Estimated by a model fitted to DFT

ML-r²SCAN+rVV10 predicts that LaSn<sub>3</sub>(100) [Pm-3m]/Li<sub>2</sub>S(111) [Fm-3m] (remark: this method failed a lab check: work of separation) has a work of separation of 0.57 J/m².

ML-r²SCAN+rVV10 predicts that ZrMo<sub>2</sub>(110) [Fd-3m]/Cr<sub>3</sub>C(011) [Pnma] has a work of separation of 6 J/m².

ML-r²SCAN+rVV10 gives P63/mmc Ru(0001) on R-3m Tl2O(0001) (remark: this method failed a lab check: work of separation) a work of separation of 1.55 J/m².

ML-r²SCAN+rVV10 gives 6H SiC(0001)A on I41/amd CaCrO4(110) a work of separation of 2.53 J/m².

ML-r²SCAN+rVV10 predicts that TaSb<sub>2</sub>(001) [C2/m]/PtSi(011) [Pnma] has a work of separation of 2.65 J/m².

ML-r²SCAN+rVV10 gives La<sub>2</sub>O<sub>2</sub>S(0001) [P-3m1]/K<sub>2</sub>PdCl<sub>6</sub>(111) [Fm-3m] a work of separation of 0.67 J/m².

ML-r²SCAN+rVV10 predicts that Mo<sub>3</sub>Si(111) [Pm-3n]/K<sub>2</sub>PdCl<sub>6</sub>(111) [Fm-3m] (remark: this method failed a lab check: work of separation) has a work of separation of 2.2 J/m².

ML-r²SCAN+rVV10 predicts that PtIn<sub>2</sub>(111) [Fm-3m]/MgF<sub>2</sub>(100) [P4<sub>2</sub>/mnm] (remark: this method failed a lab check: work of separation) has a work of separation of 0.28 J/m².

ML-r²SCAN+rVV10 gives LaRh<sub>2</sub>(100) [Fd-3m]/TiN(100) [Fm-3m] a work of separation of 2.07 J/m².

ML-r²SCAN+rVV10 predicts that RuB<sub>2</sub>(110) [Pmmn]/ZrSi<sub>2</sub>(010) [Cmcm] has a work of separation of 3.54 J/m².

ML-r²SCAN+rVV10 predicts that WP<sub>2</sub>(010) [Cmc2<sub>1</sub>]/NbC(100) [Fm-3m] has a work of separation of 1.35 J/m².

ML-r²SCAN+rVV10 predicts that AuSn<sub>4</sub>(010) [Ccce]/MgTa<sub>2</sub>O<sub>6</sub>(100) [P4<sub>2</sub>/mnm] (remark: this method failed a lab check: work of separation) has a work of separation of 0.41 J/m².

ML-r²SCAN+rVV10 gives Pt(110) [Fm-3m]/SrN<sub>6</sub>(011) [Fddd] (remark: this method failed a lab check: work of separation) a work of separation of 1.02 J/m².

ML-r²SCAN+rVV10 predicts that SiO<sub>2</sub>(111) (α-cristobalite structure) covered by Os(0001) (remark: this method failed a lab check: a work of adhesion's change between two substrates) has a work of separation of 0.94 J/m².

ML-r²SCAN+rVV10 predicts that Cu(110) [Fm-3m]/ZrN(100) [Fm-3m] has a work of separation of 2.15 J/m².

ML-r²SCAN+rVV10 predicts that Rb<sub>2</sub>PtS<sub>2</sub>(001) [Immm]/SrTe(100) [Fm-3m] has a work of separation of 0.23 J/m².

ML-r²SCAN+rVV10 gives Fd-3m YNi2(110) on I23 Bi12GeO20(110) (remark: this method failed a lab check: work of separation) a work of separation of 3.39 J/m².

ML-r²SCAN+rVV10 gives Mo-terminated MoB<sub>2</sub>(0001) (rhombohedral MoB<sub>2</sub> type) covered by Ce(001) (remark: this method has passed no lab check, and failed one on pairs that react) a work of separation of 3.22 J/m².

ML-r²SCAN+rVV10 gives Ta<sub>2</sub>Se(001) [P4/nmm]/Mo<sub>3</sub>Ge(100) [Pm-3n] a work of separation of 1.86 J/m².

ML-r²SCAN+rVV10 predicts that Sb<sub>2</sub>Te(0001) [P-3m1]/C(0001) [P6<sub>3</sub>/mmc] has a work of separation of 0.29 J/m².

ML-r²SCAN+rVV10 predicts that BaCO<sub>3</sub>(001) [Pnma]/RuAs<sub>2</sub>(010) [Pnnm] has a work of separation of 0.33 J/m².

ML-r²SCAN+rVV10 gives NiS(10-11) [R3m]/Te<sub>2</sub>SO<sub>7</sub>(010) [Pmn2<sub>1</sub>] (remark: this method failed a lab check: work of separation) a work of separation of 0.26 J/m².

ML-r²SCAN+rVV10 gives Sm(0001) [P6<sub>3</sub>/mmc]/Si<sub>2</sub>N<sub>2</sub>O(100) [Cmc2<sub>1</sub>] (remark: this method failed a lab check: work of separation) a work of separation of 3.35 J/m².

ML-r²SCAN+rVV10 gives PaAs(100) [Fm-3m]/Cu<sub>2</sub>O(110) [Pn-3m] (remark: this method failed a lab check: work of separation) a work of separation of 2.3 J/m².

ML-r²SCAN+rVV10 predicts that ScTe(10-10) [P6<sub>3</sub>/mmc]/GaAs(111)B [F-43m] (remark: this method failed a lab check: work of separation) has a work of separation of 0.78 J/m².

ML-r²SCAN+rVV10 predicts that PdGe(011) [Pnma]/V<sub>3</sub>Sn(111) [Pm-3n] has a work of separation of 3.55 J/m².

ML-r²SCAN+rVV10 gives Fd-3m MgAl2O4(100) on Cmcm AgCuS(010) a work of separation of 1.43 J/m².

ML-r²SCAN+rVV10 predicts that CsS(011) [Immm]/GaN(11-20) [P6<sub>3</sub>mc] has a work of separation of 0.51 J/m².

ML-r²SCAN+rVV10 gives V<sub>2</sub>AlC(0001) [P6<sub>3</sub>/mmc]/Sr<sub>2</sub>NI(10-14) [R-3m] (remark: this method failed a lab check: work of separation) a work of separation of 1.06 J/m².

ML-r²SCAN+rVV10 gives YNi<sub>2</sub>(111) [Fd-3m]/VTc(111) [Pm-3m] a work of separation of 3.84 J/m².

ML-r²SCAN+rVV10 gives W(110) [Pm-3n]/PaIr<sub>3</sub>(110) [Pm-3m] a work of separation of 5.8 J/m².

ML-r²SCAN+rVV10 gives Cr<sub>3</sub>Si(111) [Pm-3n]/PmPo(100) [Fm-3m] a work of separation of 2.34 J/m².